At the ML-r2SCAN+rVV10 level, monoclinic C₂₀H₁₇N₃ (No. 4) shows a cohesive energy of the solid of 5.19 eV atom⁻¹.